formula & space group & case & functional & remark & result \\
\hline
tetragonal BaPd2Sb2 & I4/mmm, #139 & (103) facet & ML-r²SCAN & - & work function 3.64 eV \\
trigonal Tl2SeO3 & P-3m1, #164 & - & ML-G0W0 with spin-orbit coupling & - & estimated band gap 3.73 eV \\
CuAu(101)–zinc blende-structured BN(110) interface & - & - & ML-r2SCAN+rVV10 & this method failed a lab check & work of separation 0.92 J/m² \\
InSb/In0.875Al0.125As0.6875P0.3125 on InAs(001) & - & - & ML-HSE06 + SOC & this method failed a lab check & hole barrier from the first layer into the second 1.02 eV \\